Approximate values from a learned model for real and hypothetical materials (not simulated directly).

Formula; Space group; Case; Functional; Remark; Result
MgAl2O4 (001) covered by RuAl (110); -; -; ML-r2SCAN+rVV10 with HSE06 band edges; -; barrier height ΦBn 3.25 eV
HfZnSi3O9(11-20) surface; #188; from the bulk band edges; ML-HSE06; -; ionisation energy 9.38 eV
GaAs0.4375Sb0.5625/ZnSe0.375Te0.625 heterojunction (substrate: GaSb(001)); -; -; ML-HSE06 + SOC; this method failed a lab check; conduction band offset ΔEc (positive if lower in GaAs0.4375Sb0.5625) 0.61 eV
non-crystalline 37Y2O3·63SiO2; -; -; ML-r2SCAN; a learned potential made the glass; estimated energy gap including band tails 4.59 eV